A fitted model's guesses for materials that may not exist (not calculations).

YInTe3 (Ama2) by ML-r2SCAN+rVV10 and r2SCAN -> mean longitudinal polar phonon 20 meV
orthorhombic Sr2CaSbAs (Cmc21) by ML-r2SCAN+rVV10 and r2SCAN -> mean longitudinal polar phonon 19 meV
RbTa(SbO4)2 (C2/m) by ML-DFT (r2SCAN) -> mean longitudinal polar phonon 55 meV
orthorhombic Ba4ZnGeO10 (Fddd) by ML-DFT (r2SCAN) -> mean longitudinal polar phonon 39 meV
SrN4 (Pnma) by ML-DFT (r2SCAN) -> mean longitudinal polar phonon 36 meV
tetragonal Rb3CdH5 (I4/mcm) by ML-DFT (r2SCAN) -> mean longitudinal polar phonon 55 meV
RbCu(SO4)2 (P-1) by ML-DFT (r2SCAN) -> mean longitudinal polar phonon 40 meV
orthorhombic KLiReH9 (Pnma) by ML-DFT (r2SCAN) -> mean longitudinal polar phonon 33 meV
Rb4Tl2Se9 (Pmn21) by ML-r2SCAN+rVV10 and r2SCAN -> mean longitudinal polar phonon 12 meV
monoclinic Cs3CdSiIr5S12 (P21/c) by ML-DFT (r2SCAN) -> mean longitudinal polar phonon 13 meV
triclinic CaBi(AsO4)Cl2 (P-1) by ML-DFT (r2SCAN) -> mean longitudinal polar phonon 38 meV
tetragonal Rb2AgHoF6 (I4/m) by ML-DFT (r2SCAN) -> mean longitudinal polar phonon 31 meV
CaHgB2O4 (P-1) by ML-DFT (r2SCAN) -> mean longitudinal polar phonon 46 meV
trigonal Li2PtS3 (P-31m) by ML-r2SCAN+rVV10 and r2SCAN -> mean longitudinal polar phonon 35 meV
tetragonal TlAlSb2 (P-4m2) by ML-r2SCAN+rVV10 and r2SCAN -> mean longitudinal polar phonon 20 meV
rhombohedral Sr3InAuO6 (R-3c) by ML-DFT (r2SCAN) -> mean longitudinal polar phonon 51 meV